According to ML-r²SCAN, non-crystalline Si0.73Al0.27O1.427N0.292 (remark: a learned potential made the glass) has a static dielectric constant ε0 of 5.48.

At the ML-r²SCAN level, amorphous Se71Ti12Si13Te4 oxide (remark: a learned potential made the glass) shows a static dielectric constant ε0 of 10.4.